| Crystal | Functional | Remark | Modulus of elasticity [GPa] |
|---|---|---|---|
| Fe77Co18C5 amorphous alloy | ML-r²SCAN | a learned potential made the glass; the modulus is about 15% above a fully relaxed glass's | 153 |
| a-Ag7Te91Se2 | ML-r²SCAN+rVV10 | a learned potential made the glass | 22.7 |
| a-Ti59Ag4Se37 | ML-r²SCAN+rVV10 | a learned potential made the glass | 88 |
| Fe69Zr21Co10 amorphous alloy | ML-r²SCAN | a learned potential made the glass; the modulus is about 15% above a fully relaxed glass's | 122 |
| a-B15P23N62 | ML-r²SCAN | a learned potential made the glass; the modulus is about 15% above a fully relaxed glass's | 150 |
| amorphous Zr64Al23Hf13 oxynitride with 62% N | ML-r²SCAN+rVV10 | a learned potential made the glass | 156 |
| a-Si0.67Al0.26B0.07O0.824N0.674 | ML-r²SCAN+rVV10 | a learned potential made the glass | 155 |
| a-In25As31Se44 | ML-r²SCAN+rVV10 | a learned potential made the glass | 29.7 |
| a-Al39Fe23Te31S7 | ML-r²SCAN+rVV10 | a learned potential made the glass | 52.8 |
| amorphous Si57Ca36Ti7 oxide | ML-r²SCAN+rVV10 | a learned potential made the glass | 70 |
| amorphous W58Hf23Nb9La10 | ML-r²SCAN | a learned potential made the glass; the modulus is about 15% above a fully relaxed glass's | 109 |
| amorphous B72Cu15Si13 oxide | ML-r²SCAN+rVV10 | a learned potential made the glass | 36.6 |
| a-Ge14As27Te31Se28 | ML-r²SCAN+rVV10 | a learned potential made the glass | 18.1 |
| a-Si0.51Al0.39Zr0.1O0.792N0.675 | ML-r²SCAN+rVV10 | a learned potential made the glass | 168 |
| amorphous 75HfO2·25Ga2O3 | ML-r²SCAN+rVV10 | a learned potential made the glass | 135 |
| Ta73Sc13B14 amorphous alloy | ML-r²SCAN | a learned potential made the glass; the modulus is about 15% above a fully relaxed glass's | 138 |
| amorphous 39.9Bi2O3·60.1PbO | ML-r²SCAN+rVV10 | a learned potential made the glass | 30.6 |
| amorphous 71SiO2·29HfO2 | ML-r²SCAN+rVV10 | a learned potential made the glass | 73 |
| a-In35Te30Se35 | ML-r²SCAN+rVV10 | a learned potential made the glass | 28.0 |
| amorphous Ir71Ba29 oxide | ML-r²SCAN+rVV10 | a learned potential made the glass | 55 |
| amorphous 38.9Al2O3·44.4ZrO2·16.7SiO2 | ML-r²SCAN+rVV10 | a learned potential made the glass | 135 |
| amorphous Ge51Si37Al12 oxide | ML-r²SCAN+rVV10 | a learned potential made the glass | 56 |
| amorphous Bi48P45Ge7 oxide | ML-r²SCAN+rVV10 | a learned potential made the glass | 50.0 |
| amorphous 49.3Al2O3·38.8SrO·11.9SiO2 | ML-r²SCAN+rVV10 | a learned potential made the glass | 92 |
| Ni87W6B7 amorphous alloy | ML-r²SCAN | a learned potential made the glass; the modulus is about 15% above a fully relaxed glass's | 133 |
| Cu26Zr23Fe19P32 amorphous alloy | ML-r²SCAN | a learned potential made the glass; the modulus is about 15% above a fully relaxed glass's | 125 |
| a-Ga10Sn8Te48S34 | ML-r²SCAN+rVV10 | a learned potential made the glass | 23.2 |
| amorphous Te45Fe26Zr23Ta6 oxide | ML-r²SCAN+rVV10 | a learned potential made the glass | 65 |
| amorphous Zr97Pb3 oxide | ML-r²SCAN+rVV10 | a learned potential made the glass | 137 |
| amorphous 45.1TiO2·22La2O3·32.9GeO2 | ML-r²SCAN+rVV10 | a learned potential made the glass | 88 |
| a-Si57C8N15H20 (2.569 g/cm3) | ML-r²SCAN+rVV10 | a learned potential made the glass | 143 |
| amorphous Ni85P15 | ML-r²SCAN | a learned potential made the glass; the modulus is about 15% above a fully relaxed glass's | 119 |